Machine-learning estimates, not calculations

## monoclinic hafnium oxide (P2₁/c, #14), defect pair of an As dopant on an O site and a Ca dopant on a Hf site
estimated DFT-HSE06 results
binding energy Eb for (As_O–Ca_Hf)⁵⁺ from As_O⁵⁺ + Ca_Hf⁰ (energy released on pairing): 3.04 eV

## wurtzite gallium nitride (P6₃mc, #186), defect pair of an Y dopant on a Ga site and a F interstitial defect
estimated DFT-HSE06 results
binding energy Eb for neutral defects (energy released on pairing): 0.71 eV

## c-silicon, defect pair of a substitutional Pd dopant and a Mn interstitial defect
estimated DFT-HSE06 results
binding energy Eb for EF at the CBM (energy released on pairing): 1.43 eV

## monoclinic ZrO2 (P21/c), Sr on Zr's site next to interstitial Mn
ML-estimated DFT-HSE06 results
binding energy Eb for (Sr_Zr–Mnᵢ)⁻ from Sr_Zr²⁻ + Mnᵢ⁺ (energy released on pairing): 0.78 eV